According to ML-r2SCAN meta-GGA, KPr(NH2)4 in Cc, No. 9 has a hole effective mass of 5.8 m0.
According to ML-r2SCAN meta-GGA, AlSi/a-Al2O3 (remark: a learned potential made the glass; this method failed a lab check) has a gate electrode EWF of 3.74 eV.
At the ML-DFT (PBEsol) level, Ca2ScAsO6(100) in P21/c, No. 14 shows a surface energy of 1.34 J m⁻².
According to ML-r2SCAN+rVV10 with HSE06 band edges, a NbN(100) contact to single-layer PdS2 (remark: this method failed a lab check) has an n-type SBH of 0.80 eV.
According to ML-r2SCAN meta-GGA, TiY2Al(110) in P4/mmm, No. 123 has a workfunction of 3.30 eV.
According to ML-r2SCAN meta-GGA, Tc5Si3 in Pbam, No. 55 has a shear modulus of 110 GPa.
According to ML-r2SCAN meta-GGA, CaCo2ZnSi2 in Imma, No. 74 has an estimated band gap of 0.00 eV.
At the ML-r2SCAN meta-GGA level, a single barium impurity atom in tungsten (W) shows a solution energy relative to the elemental solute of 7.27 eV.
According to ML-r2SCAN meta-GGA, Mg3Te2S(01-12) in P-3m1, No. 164 has an ionisation energy of 4.79 eV.
According to ML-r2SCAN meta-GGA, BaIrAl in Pnma has a plasma frequency ωp of 3.16 eV.
At the ML-r2SCAN meta-GGA level, Hf11Ta2SiW2C8 in Cmmm, No. 65 shows a formation enthalpy of -0.80 eV per atom.
At the ML-r2SCAN+rVV10 level, FeCoAs2 in I213, No. 199 shows a plasma frequency ωp of 1.82 eV.
According to ML-r2SCAN+rVV10, PbVO4 in I41/a, No. 88 has a shear modulus of 36.9 GPa.
At the ML-r2SCAN meta-GGA level, RbDySeO4 in P212121 (temperature: 300) shows an isotopically pure average lattice thermal conductivity at 300 K (r2SCAN, BTE) of 1.09 W/(m·K).
At the ML-r2SCAN+rVV10 with HSE06 band edges level, a Sm_Cd center in Cd8Te7Se in F-43m, No. 216 (remark: further charges may be stable; 4f levels left out) shows a charge-state transition level (+1/0) referenced to the VBM of 1.41 eV.
According to ML-HSE06+SOC, InGaAs (In content 62.5%)/In0.8125Al0.1875As0.875P0.125 grown on In0.875Al0.125As(001) (remark: this method failed a lab check) has a conduction band discontinuity ΔEc (positive if higher in the second layer) of 0.26 eV.